Machine-learning estimates for real and hypothetical materials (not calculations).

Formula, Symmetry, Method, E_ad of H using RPBE [eV]
(2 1 1)-oriented SmAg3S4 surface, Pm-3n, ML-RPBE, -0.24